| crystal | space group | system | method | remark | result |
|---|---|---|---|---|---|
| hafnium palladium aluminum antimonide (Hf₂Pd₂AlSb) | I-42d | selenium atom occupying an antimony lattice site | ML-r²SCAN with HSE06 band edges | further charges may be stable | E(+1/0) - E_VBM 0.65 eV |
| V(110) on a β-gallia-type Ga₂O₃(100) substrate | - | - | ML-r²SCAN+rVV10 with HSE06 band edges | - | barrier height ΦBn 0.11 eV |
| Ca₉Ta₃Zn₂₃Sb₂Au | P4mm | - | ML-r²SCAN+rVV10 | - | plasma frequency 2.73 eV |
| MoSi₂N₄ monolayer supported on Cu(100) | - | - | ML-r²SCAN+rVV10 with HSE06 band edges | this method failed a lab check | barrier height ΦBn 0.13 eV |
| PdSe₂ monolayer supported on WSi₂(110) | - | - | ML-r²SCAN+rVV10 with HSE06 band edges | this method failed a lab check | barrier height ΦBn 0.87 eV |
| Li₂TeOF₄ | Cmcm | - | ML-GW (G0W0 from r²SCAN) | - | estimated band gap 8.51 eV |
| BT4 (BaTi₄O₉) | Pmmn | yttrium atom occupying a barium lattice site | ML-hybrid DFT (HSE06) | further charges may be stable | E(+1/0) - E_VBM 3.90 eV |
| glassy Hf₀.₆₆W₀.₃₄O₁.₅₀₅N₀.₅₅₇ | - | - | ML-DFT (r2SCAN) | a learned potential made the glass | static dielectric constant ε0 19.5 |
| cubic thorium diphosphate | - | - | ML-DFT (r2SCAN) | - | bulk modulus K 99 GPa |
| Pb2LuTaO6 | Pnma | (012) surface | ML-DFT (r2SCAN) | - | valence band maximum below the vacuum level 5.58 eV |
| Tl(0001) on a MgSiN₂(100) substrate | - | - | ML-r²SCAN+rVV10 with HSE06 band edges | - | barrier height ΦBn 3.26 eV |
| Cs4Sr3Br10 | I4/mmm | - | ML-r²SCAN+rVV10 | - | effective mass of electrons 0.39 m_e |